Surrogate-model predictions

Within estimated HSE06, C on O's site next to P on Zr's site in monoclinic ZrO2 (P21/c) (remark: shallow levels aren't counted) is found to have a transition level (5+/3+) above E_v of 2.43 eV.
An In–P defect pair (InGa–PO) in β-gallium(III) oxide was studied in ML-estimated HSE06 (remark: shallow levels aren't counted), where its transition level (3+/+) above E_v equals 1.79 eV.
A Fe–S defect pair (FeAl–SN) in aluminum nitride (AlN) was studied in ML-predicted HSE06 (remark: shallow levels aren't counted), where its donor level (+/0) above E_v equals 2.45 eV.
Within estimated HSE06, Sb on Si's site next to a vacancy of Si in alpha-quartz SiO2 (P3221) (remark: shallow levels aren't counted) is found to have a donor level (+/0) above E_v of 2.46 eV.
Nb on Ca's site next to interstitial Li in CaF2 (Fm-3m) was studied in ML-estimated HSE06 (remark: shallow levels aren't counted), where its double acceptor level (-/2-) above E_v equals 9.25 eV.
A Lu–N defect pair (Lu_La–N_i) in rhombohedral perovskite LAO was studied in ML-estimated HSE06 (remark: shallow levels aren't counted), where its transition level (4+/3+) above E_v equals 0.12 eV.
Within estimated HSE06, a Be–O defect pair (BeC–OC) in beta-silicon carbide (remark: shallow levels aren't counted) is found to have a donor level (+/0) above E_v of 0.61 eV.
A Bi–Mn defect pair (Bi_C–Mn_i) in cubic diamond (carbon) was studied in ML-estimated HSE06 (remark: shallow levels aren't counted), where its donor level (+/0) above E_v equals 3.06 eV.
Within ML-estimated HSE06, a Be–Nb defect pair (BeGa–NbGa) in gallium nitride (GaN) (remark: shallow levels aren't counted) is found to have a donor level (+/0) above E_v of 2.56 eV.
A vacancy of O next to interstitial Cu in alpha-Al2O3 (R-3c) was studied in surrogate HSE06 (remark: shallow levels aren't counted), where its transition level (4+/3+) above E_v equals 1.54 eV.
Within estimated HSE06, Si on Ti's site next to interstitial O in rutile TiO2 (P42/mnm) (remark: shallow levels aren't counted) is found to have a donor level (+/0) above E_v of 0.76 eV.
Within estimated HSE06, Ti on Hf's site next to W on Hf's site in monoclinic HfO2 (P21/c) (remark: shallow levels aren't counted) is found to have a triple acceptor level (2-/3-) above E_v of 5.55 eV.
Within estimated HSE06, Al on Mg's site next to C on Mg's site in MgO (Fm-3m) (remark: shallow levels aren't counted) is found to have a transition level (3+/+) above E_v of 3.87 eV.
Within ML-predicted HSE06, F on P's site next to N on P's site in zinc-blende InP (F-43m) (remark: shallow levels aren't counted) is found to have a donor level (+/0) above E_v of 0.94 eV.
A Mg–vacancy defect pair (MgCe–VCe) in ceria (cerium dioxide) (Fm-3m) was studied in surrogate HSE06 (remark: shallow levels aren't counted), where its triple acceptor level (2-/3-) above E_v equals 1.61 eV.
A vacancy of As next to a vacancy of Ga in CuAu-I ordered InGaAs2 (P-4m2) (an ordered alloy) was studied in ML-HSE06 (remark: shallow levels aren't counted), where its transition level (0/2-) above E_v equals 0.42 eV.
Within ML-predicted HSE06, a Ga–Pd defect pair (GaGe–PdGe) in germanium (Ge) (remark: shallow levels aren't counted) is found to have an acceptor level (0/-) above E_v of 0.33 eV.
C on O's site next to Hf on Zn's site in wurtzite ZnO (P63mc) was studied in ML-HSE06 (remark: shallow levels aren't counted), where its donor level (+/0) above E_v equals 2.5 eV.
A C–Lu defect pair (CO–LuIn) in bixbyite indium(III) oxide was studied in surrogate HSE06 (remark: shallow levels aren't counted), where its transition level (4+/2+) above E_v equals 2.22 eV.
A B–Li defect pair (BSi–LiSi) in β-silicon nitride (P6_3/m) was studied in ML-estimated HSE06 (remark: shallow levels aren't counted), where its triple acceptor level (2-/3-) above E_v equals 2.47 eV.
Ge on Y's site next to interstitial Cu in cubic Y2O3 (Ia-3) was studied in ML-estimated HSE06 (remark: shallow levels aren't counted), where its triple acceptor level (2-/3-) above E_v equals 5.51 eV.
B on Hf's site next to C on O's site in HfSiO4 (I41/amd) was studied in estimated HSE06 (remark: shallow levels aren't counted), where its triple acceptor level (2-/3-) above E_v equals 4.52 eV.
Within estimated HSE06, a Br–vacancy defect pair (BrSb–VGa) in gallium antimonide (GaSb) (remark: shallow levels aren't counted) is found to have an acceptor level (0/-) above E_v of 0.09 eV.
Within ML-estimated HSE06, O on N's site next to Ta on B's site in h-BN (P63/mmc) (remark: shallow levels aren't counted) is found to have a triple donor level (3+/2+) above E_v of 0.87 eV.